# Neural-network predictions

With ML-r2SCAN with HSE06's shift, we obtain for amorphous Ga13As25S62 (remark: a learned potential made the glass; this method failed a lab check) an estimated Tauc-plot optical bandgap of 2.01 eV.

With ML-r²SCAN, we obtain for RhBi2 on 4H-SiC(000-1) an interface energy of 1.10 J/m².

Calculations on monoclinic CuAl(10-1) with a fcc Pt(111) overlayer, fit 2 with ML-r2SCAN+rVV10 (remark: this method failed a lab check) yield a work of separation W_sep of 4.43 J/m².

With ML-r2SCAN+rVV10 with HSE06 band edges, we obtain for the cubic TiN(100)/orthorhombic La2TiO5(010) contact (remark: this method failed a lab check) an n-type barrier height of 0.80 eV.

Calculations on triclinic MgFeRu3Os2Al2Si7 [No. 2] with ML-r2SCAN+rVV10 yield a K0 of 209 GPa.

With ML-r²SCAN, we obtain for the tetragonal La2CaAg2(110) surface [No. 127] a work function φ of 2.92 eV.

Calculations on Yb3Ge5 on AlGaN2(10-10) with ML-r2SCAN with HSE06 band edges (remark: this method failed a lab check) yield an n-type barrier height of 1.83 eV.

Calculations on the (010) surface of Li4Ti5V3O16 [Cm] with an ML model of the study of adsorption in HSE06 (starting from r2SCAN's structures) yield an energy of adsorption of OH from the Heyd–Scuseria–Ernzerhof (HSE06) functional of -1.11 eV.

Calculations on a-SiO2 covered by AlTl with ML-r²SCAN (remark: a learned potential made the glass) yield an unrelaxed W_sep of 0.18 J/m².

With ML-r²SCAN, we obtain for hexagonal Ti6V6ZnGeBi4 [No. 189] a K0 of 100 GPa.

With ML-r²SCAN, we obtain for paired Ga-on-V and V-on-Ga antisites in monoclinic Ga2AlV3O12 [No. 12] (charge: 0) a ΔE for site exchange of a nearby atom pair of 1.11 eV.

Calculations on the monoclinic Ti9O2N8(31-1) surface [No. 12] with ML-r²SCAN yield a meta-GGA (r2SCAN) adsorption energy for *Cl of -1.97 eV.

With ML-r2SCAN+rVV10 with HSE06 band edges, we obtain for the tetragonal TlInSe2(110)/hexagonal BN(0001) heterointerface a ΔEv (film relative to the substrate) of 2.33 eV.

With ML-r2SCAN+rVV10, we obtain for amorphous Ge6Te56Se38 (remark: a learned potential made the glass) a mass density (ρ) of 5.20 g/cm³.

Calculations on the tetragonal CuPd(100) surface [No. 123] with ML-r²SCAN yield a surface formation energy of 1.79 J/m².

With ML-r²SCAN, we obtain for a neutral O vacancy in Pd2Ga2O7 [Fd-3m] (O-rich) a formation energy E_f of 1.99 eV.

With ML-HSE06, we obtain for cubic Na2O (sodium oxide) [No. 224] a high-frequency dielectric constant of 2.66.

With ML-r2SCAN+rVV10, we obtain for Nb(110) on Sc-terminated ScB2(0001) (remark: this method failed a lab check) a work of separation W_sep of 3.47 J/m².

Calculations on orthorhombic AgAsSe [No. 29] with ML-r2SCAN+rVV10 yield a formation energy per atom of -0.04 eV atom⁻¹.

Calculations on amorphous 22Al2O3·42.7SiO2·35.4BaO with ML-r2SCAN+rVV10 (remark: a learned potential made the glass) yield a mass density (ρ) of 3.61 g/cm³.

Calculations on triclinic Ti2SiTe4 [No. 2] with ML-HSE06 yield an estimated VBM–CBM gap of 0.07 eV.

Calculations on triclinic Ca3In4Sn [No. 1] with ML-PBEsol yield an intrinsic resistivity at 300 K of 51 uOhm cm.

Calculations on Pt2Te2Hg [P4/mbm] with ML-r²SCAN yield an estimated VBM–CBM gap of 0.00 eV.

Calculations on the NiSi2(111)/single-layer WSSe (S side down) contact with ML-r2SCAN+rVV10 with HSE06 band edges (remark: this method failed a lab check) yield an n-type barrier height of 0.54 eV.

Calculations on cubic ScRhCuIn [No. 216] with ML-r²SCAN yield an estimated VBM–CBM gap of 0.00 eV.

With ML-r²SCAN, we obtain for InGe26Sn26N [R3m] a formation energy per atom of 0.06 eV atom⁻¹.

Calculations on the monoclinic Rb3TlO3(10-1) surface [No. 14] with ML-r²SCAN yield an ionisation energy of 3.04 eV.

With ML-r²SCAN, we obtain for a NiAs2/AlP(110) Schottky contact an interface energy of 1.11 J/m².

Calculations on cubic ScTa9SiC6 [No. 229] with ML-PBEsol yield an estimated VBM–CBM gap of 0.00 eV.

With ML-r²SCAN, we obtain for crystalline Ti3Os on amorphous SiO2 (remark: a learned potential made the glass; this method failed a lab check) an effective metal work function of 3.86 eV.

Calculations on the cubic CaYAgGe(100) surface [No. 216] with ML-RPBE yield a RPBE Ead(OOH) of 1.54 eV.

With ML-r²SCAN, we obtain for rhombohedral NaTi2(SbO4)3 [No. 167] a CBM effective mass of 1.74 mₑ.